Estimates for ideal, clean interfaces

Al2SiO5 (101) covered by CuZn (110) / estimated r2SCAN+rVV10 (remark: this method failed a lab check: a work of adhesion's change between two substrates) / work of separation: 0.75 J/m²
rhombohedral ScCl3 (0001)/B1 NaI (100) interface / estimated r2SCAN+rVV10 / work of separation: 0.18 J/m²
tetragonal AgGaSe2 (103)/cubic TiCoSb (110) interface / estimated r2SCAN+rVV10 / work of separation: 1.69 J/m²
hexagonal Hf2S (10-10)/NaCl-type NdTe (100) interface / estimated r2SCAN+rVV10 / work of separation: 1.04 J/m²
V(110) on HfSiO4(101) (zircon structure) / estimated r2SCAN+rVV10 (remark: this method failed a lab check: a work of adhesion's change between two substrates) / work of separation: 2.03 J/m²
tetragonal NbAs (001)/cubic HfN (100) interface / estimated r2SCAN+rVV10 / work of separation: 2.56 J/m²
rhombohedral KLuS2 (10-14)/tetragonal AgYTe2 (100) interface / estimated r2SCAN+rVV10 / work of separation: 0.27 J/m²
C2/m Sr2Ru3O10(10-1) on Fd-3m Co3O4(100) / estimated r2SCAN+rVV10 (remark: this method failed a lab check: work of separation) / work of separation: 2.32 J/m²
cubic LaB6 (111)/hexagonal Ta5N6 (0001) interface / estimated r2SCAN+rVV10 / work of separation: 2.11 J/m²
η′-Cu6Sn5 (001)/cubic CaS (100) interface / estimated r2SCAN+rVV10 (remark: this method failed a lab check: work of separation) / work of separation: 0.66 J/m²
P63/mmc AlTi4N3(0001) on Pnnm Ti2Se(010) / estimated r2SCAN+rVV10 / work of separation: 3.59 J/m²
Fm-3m Rh(100) on P-6m2 TaN(10-11) / estimated r2SCAN+rVV10 / work of separation: 5.29 J/m²